Surrogate-model predictions

3C-SiC, Mn on Si moving with a neighbouring V_Si [+2] / surrogate r2SCAN / rate-limiting migration barrier 5.68 eV
crystalline InGaZnO4, with Ga and Zn ordered in rows, Al substituting for Zn paired with a single K atom replacing Ga at nearest-neighbour distance / ML-estimated HSE06 / binding energy in the neutral charge state 2.54 eV
β-Si3N4, complex of one Be atom in place of a host Si atom and a single Mg atom replacing Si at nearest-neighbour separation / ML-estimated HSE06 / defect-pair binding energy for Be_Si(0) + Mg_Si(0) + h⁺ → Be_Si–Mg_Si(+1) 1.51 eV
YF3 [Pnma], substitutional S on the F sublattice diffusing with a F vacancy in the 0 charge state, orthorhombic / ML-predicted r2SCAN / long-range migration barrier 1.19 eV
α-Al2O3, Sn in place of one Al atom paired with a W atom occupying an Al site / ML-estimated HSE06 (remark: shallow levels aren't counted) / CBM-referenced depth of ε(+4/+3) 6.23 eV
α-quartz SiO2, nearest-neighbor pair of a Li_i interstitial and Zn on the Si site / surrogate HSE06 / stabilization energy of the pair in Zn_Si(-1) + Li_i(+1) → Zn_Si–Li_i(0) 1.72 eV
HfO2 [Pca21], Sr_Hf substitution beside an I_O substitution / ML-estimated HSE06 / stabilization energy of the pair in I_O(+1) + Sr_Hf(0) → I_O–Sr_Hf(+1) 1.72 eV
zircon, ZrSiO4, Nb(i), q = +3 / ML-predicted r2SCAN / long-range migration barrier 0.51 eV
GaP, interstitially diffusing Co with charge +3, zinc-blende / ML-estimated r2SCAN / rate-limiting migration barrier 1.09 eV
wurtzite AlN, Zr at an Al site next to a Ni atom at an interstitial site / ML-estimated HSE06 / binding energy for E_F pinned at the conduction band's bottom 0.91 eV
zinc-blende GaAs [F-43m], interstitial Li adjacent to a single Zr atom replacing Ga / ML-predicted HSE06 / binding energy (positive if they attract) (Fermi level at the valence band's top) -0.26 eV
rutile GeO2, Ca on the Ge sublattice adjacent to La occupying one Ge site / surrogate HSE06 / binding energy for E_F pinned at the conduction band's bottom -0.56 eV
InP [F-43m], manganese migration by the vacancy mechanism, zinc-blende, on In's site, paired with a vacancy of In, charge -1 / ML-predicted r2SCAN / migration enthalpy 1.9 eV
litharge-type SnO, mobile interstitial Ti with charge +3 / surrogate r2SCAN / migration barrier 0.97 eV
wurtzite GaN, Mo-on-Ga substitution as a nearest neighbour of the Sn-on-Ga substitution / surrogate HSE06 (remark: shallow levels aren't counted) / +1/0 thermodynamic level (from VBM) 3.13 eV
bixbyite In2O3 [Ia-3], S_O substitutional defect as a nearest neighbour of the Y-on-In substitution / ML-estimated HSE06 (remark: shallow levels aren't counted) / transition level for +6/+4 relative to the VBM 0.67 eV